Q: What does ML-r²SCAN give for F$_{2}$FrHO$_{6}$Se$_{2}$ (P-1)?
A: The electron effective mass is 0.9 electron masses.

Q: What does ML-r2SCAN+rVV10 give for C$_{5}$Li$_{3}$NO$_{5}$ (C2/c)?
A: The electron effective mass is 5 electron masses.